Estimates, from a fitted model

For each compound: ML-estimated average atomic volume [Å³/atom]; ML-estimated temperature of fusion [K]; ML-estimated formation enthalpy [eV/atom]; ML-estimated bulk modulus K [GPa]; ML-estimated thermal conductivity [W/(m K)]
ErSe0.1S0.9F | 17.07 1800 -3.3 99 2.43
Ba2SbSe0.17S1.83I3 | 36.7 1100 -1.5 20.9 0.472
BeSn3O5 | 15.35 1200 -1.9 47.7 3.68
Rh1.7Ni0.3Se3 | 18.08 1200 -0.45 103 1.95
EuMnAl | 22.9 1200 -0.28 42.8 3.41
Al5MgLaO10 [P21/c, No. 14] | 10.70 2000 -3.5 161 3.81
Ba2ZrCu2Se5 [C2/m] | 24.8 1500 -1.5 49.3 0.77
Hf3Na14Rb2O14 | 14.93 1400 -2.3 60 1.84
K2Pd0.7Co0.3Se10 | 28.2 660 -0.42 18.2 0.80
NiTiCl6 | 22.9 670 -1.5 16.9 1.31
MnSbH4CsO4F | 13.46 780 -1.5 31.9 0.87
Al2H13I6N7OF5 | 16.03 460 -0.80 12.3 1.11
Fe2Al3HoO8 | 10.04 1900 -3.0 200 3.90
In9H8N4 | 15.91 580 0.01 32.3 4.52
Li3Sc2KSe5 | 22.3 1400 -1.7 39.5 1.62
Eu2B5Se9Cl | 21.8 1100 -0.8 35.9 1.67